Machine-learning estimates, not calculations

* HfSe$_3$ (001) with a Sn$_2$S$_3$ (101) overlayer: ML-estimated r²SCAN+rVV10 ideal work of separation 0.2 J m-2
* KHoS$_2$ (10$\bar{1}$1) with a Fe$_4$N (100) overlayer: ML-estimated r²SCAN+rVV10 (remark: this method failed a lab check: work of separation) ideal work of separation 1.38 J m-2
* Nb$_3$B$_4$ (101) with a TaB (001) overlayer: ML-estimated r²SCAN+rVV10 ideal work of separation 4.68 J m-2
* Ta (110) with a LuMg (110) overlayer: ML-estimated r²SCAN+rVV10 ideal work of separation 3.15 J m-2
* SiO$_2$ (101) (P4$_1$2$_1$2) with a ScAl$_3$ (111) overlayer: ML-estimated r²SCAN+rVV10 (remark: this method failed a lab check: work of separation) ideal work of separation 2.5 J m-2
* I-42d ZnSnAs2(110) on R-3m Ba2NF(10-14): ML-estimated r²SCAN+rVV10 ideal work of separation 0.93 J m-2
* Fd-3m Bi2Ru2O7(100) on Pna21 CdP2(010): ML-estimated r²SCAN+rVV10 (remark: this method failed a lab check: work of separation) ideal work of separation 1.37 J m-2
* ZnSnAs$_2$ (110) with a CaS (100) overlayer: ML-estimated r²SCAN+rVV10 ideal work of separation 0.55 J m-2
* Pm-3m FeNi3(110) on P4/mbm Nb3B2(100): ML-estimated r²SCAN+rVV10 ideal work of separation 4.41 J m-2
* Nb (111) with a TaN (10$\bar{1}$0) (P$\bar{6}$m2) overlayer: ML-estimated r²SCAN+rVV10 ideal work of separation 3.15 J m-2
* GeF$_2$ (011) with a RhSi (110) overlayer: ML-estimated r²SCAN+rVV10 (remark: this method failed a lab check: work of separation) ideal work of separation 0.53 J m-2
* Au (110) with a Mo$_2$C (010) overlayer: ML-estimated r²SCAN+rVV10 ideal work of separation 3.14 J m-2
* Ta$_2$C (01$\bar{1}$1) with a LaRh$_2$ (110) overlayer: ML-estimated r²SCAN+rVV10 ideal work of separation 3.8 J m-2
* NiSi$_2$ (111) with a CoGa (110) overlayer: ML-estimated r²SCAN+rVV10 ideal work of separation 2.57 J m-2
* CaO (100) with a NbAs (001) overlayer: ML-estimated r²SCAN+rVV10 (remark: this method failed a lab check: work of separation) ideal work of separation 2.68 J m-2
* BaSrTi$_2$O$_6$ (100) [perovskite (110)] with a Zr$_5$Al$_3$C (10$\bar{1}$0) overlayer: ML-estimated r²SCAN+rVV10 (remark: this method failed a lab check: work of separation) ideal work of separation 2.08 J m-2
* Pm-3m SrHg(110) on I4/mmm Sr2ZnN2(001): ML-estimated r²SCAN+rVV10 (remark: this method failed a lab check: work of separation) ideal work of separation 0.85 J m-2
* PdHg (110) with a ThP (100) overlayer: ML-estimated r²SCAN+rVV10 ideal work of separation 1.77 J m-2
* AgTaF$_6$ (001) with a Ru (10$\bar{1}$1) overlayer: ML-estimated r²SCAN+rVV10 (remark: this method failed a lab check: work of separation) ideal work of separation 1.13 J m-2
* KDyS$_2$ (10$\bar{1}$4) with a SmRh (110) overlayer: ML-estimated r²SCAN+rVV10 (remark: this method failed a lab check: work of separation) ideal work of separation 1.22 J m-2
* Ni$_3$Si (111) with a ThN (111) overlayer: ML-estimated r²SCAN+rVV10 ideal work of separation 3.98 J m-2
* P3121 IrGe4(0001) on Pnma Cr3C(010): ML-estimated r²SCAN+rVV10 ideal work of separation 4.25 J m-2
* MnF$_2$ (100) with a PrHg (110) overlayer: ML-estimated r²SCAN+rVV10 (remark: this method failed a lab check: work of separation) ideal work of separation 1.48 J m-2
* NaHF$_2$ (11$\bar{2}$0) with a GdTaO$_4$ (001) overlayer: ML-estimated r²SCAN+rVV10 ideal work of separation 0.9 J m-2